Estimates, from a fitted model

Columns: ML-estimated fundamental band gap [electron-volts]; ML-estimated heat of formation [eV/atom]
Nd2CF2 is 1.0, -2.62
Lu0.99Ce0.01AlO3 is 7.9, -3.74
Ho0.15Lu0.85O4V is 3.7, -3.15
Cu0.15Bi2Se2.91Te0.09 is 0.62, -0.31
GaTeH3C2Cl3F3 is 4.0, -1.03
MnSrH9 is 2.7, -0.16
CuAlP2S5.96Se0.04 is 2.8, -0.60
Al0.13In0.87As is 0.68, -0.33